Machine-learning estimates for materials that may not exist.

## Fm-3m YSe(100) on I4/mmm K2MgH4(001)
ML-r2SCAN+rVV10 with HSE06 band edges results
remark: this method failed a lab check
n-type Schottky barrier height: 1.08 eV

## tetragonal Pd4S(001) contact on cubic Si(100)
ML-r2SCAN+rVV10 with HSE06 band edges results
remark: this method failed a lab check
n-type Schottky barrier height: 0.58 eV

## P63/mmc Zr2InN(0001) on Ibam Ba2ZnAs2(010)
ML-r2SCAN+rVV10 with HSE06 band edges results
remark: this method failed a lab check
n-type Schottky barrier height: 0.10 eV

## Pm-3m NdHg(100) on Fm-3m Mg2Sn(110)
ML-r2SCAN+rVV10 with HSE06 band edges results
remark: this method failed a lab check; 4f levels left out
n-type Schottky barrier height: 0.03 eV

## cubic ZrW2(100) contact on rhombohedral CaCN2(01-12)
ML-r2SCAN+rVV10 with HSE06 band edges results
remark: this method failed a lab check
n-type Schottky barrier height: 1.85 eV

## hexagonal VB2(10-12) contact on cubic Gd2O3(110)
ML-r2SCAN+rVV10 with HSE06 band edges results
remark: this method failed a lab check; 4f levels left out
n-type Schottky barrier height: 1.42 eV

## tetragonal Sn(100) contact on hexagonal ScAl3C3(0001)
ML-r2SCAN+rVV10 with HSE06 band edges results
remark: this method failed a lab check
n-type Schottky barrier height: 0.53 eV

## tetragonal ZrSiS(001) contact on monoclinic ScTaO4(010)
ML-r2SCAN+rVV10 with HSE06 band edges results
remark: this method failed a lab check
n-type Schottky barrier height: 2.16 eV

## tetragonal Nb5Te4(100) contact on cubic Y2Ti2O7(110)
ML-r2SCAN+rVV10 with HSE06 band edges results
remark: this method failed a lab check
n-type Schottky barrier height: 0.56 eV

## Cmcm YGe(001) on P63/mmc LiO(10-12)
ML-r2SCAN+rVV10 with HSE06 band edges results
remark: this method failed a lab check
n-type Schottky barrier height: 1.32 eV

## trigonal Zr5Te6(10-10) contact on tetragonal HfO2(101)
ML-r2SCAN+rVV10 with HSE06 band edges results
remark: this method failed a lab check
n-type Schottky barrier height: 1.54 eV

## cubic Co2FeAl(100) contact on rhombohedral InGaZnO4(11-20)
ML-r2SCAN+rVV10 with HSE06 band edges results
remark: this method failed a lab check
n-type Schottky barrier height: 0.10 eV

## P63/mmc Ti3AlC2(0001) on P63mc InN(10-10)
ML-r2SCAN+rVV10 with HSE06 band edges results
remark: this method failed a lab check
n-type Schottky barrier height: -0.74 eV

## tetragonal TiAl(101) contact on orthorhombic MgB4(100)
ML-r2SCAN+rVV10 with HSE06 band edges results
remark: this method failed a lab check
n-type Schottky barrier height: 0.95 eV

## tetragonal La2BiO2(103) contact on orthorhombic Ag2SiO3(010)
ML-r2SCAN+rVV10 with HSE06 band edges results
remark: this method failed a lab check
n-type Schottky barrier height: 0.29 eV

## cubic Ni3Si(111) contact on monoclinic SrBiO3(011)
ML-r2SCAN+rVV10 with HSE06 band edges results
remark: this method failed a lab check
n-type Schottky barrier height: 0.22 eV

## trigonal TiSe2(0001) contact on SiC(110) [F-43m]
ML-r2SCAN+rVV10 with HSE06 band edges results
remark: this method failed a lab check
n-type Schottky barrier height: 0.79 eV

## hexagonal NbSe2(0001) contact on monoclinic Ga2Se3(010)
ML-r2SCAN+rVV10 with HSE06 band edges results
remark: this method failed a lab check
n-type Schottky barrier height: 1.66 eV

## P6/mmm TiB2(0001) on F-43m InSb(110)
ML-r2SCAN+rVV10 with HSE06 band edges results
remark: this method failed a lab check
n-type Schottky barrier height: -0.29 eV

## orthorhombic ZrSi2(010) contact on tetragonal RbN3(001)
ML-r2SCAN+rVV10 with HSE06 band edges results
remark: this method failed a lab check
n-type Schottky barrier height: 2.28 eV

## R-3m PtTe(0001) on P21 HfZrO4(001) [ferroelectric hafnia (100)]
ML-r2SCAN+rVV10 with HSE06 band edges results
remark: this method failed a lab check
n-type Schottky barrier height: 2.10 eV

## hexagonal Ti(0001) contact on cubic CaS(100), fit 2
ML-r2SCAN+rVV10 with HSE06 band edges results
remark: this method failed a lab check
n-type Schottky barrier height: 0.16 eV

## hexagonal WC(10-10) contact on tetragonal CuAlSe2(103)
ML-r2SCAN+rVV10 with HSE06 band edges results
remark: this method failed a lab check
n-type Schottky barrier height: 1.31 eV

## tetragonal Ir3Si(001) contact on orthorhombic In4Te3(010)
ML-r2SCAN+rVV10 with HSE06 band edges results
remark: this method failed a lab check
n-type Schottky barrier height: 0.16 eV